Machine-learning estimates, not calculations

When Hf$_3$Si$_2$(100) [P4/mbm] on a HfO$_2$(110) [Fm$\bar{3}$m] substrate is calculated with surrogate r2SCAN+rVV10 (remark: this method failed a lab check: work of separation), the work of separation per unit area is 2.13 J m⁻².
When ZrSiS(001) [P4/nmm] on a ScF$_3$(100) [Pm$\bar{3}$m] substrate is calculated with surrogate r2SCAN+rVV10 (remark: this method failed a lab check: work of separation), the work of separation per unit area is 0.61 J m⁻².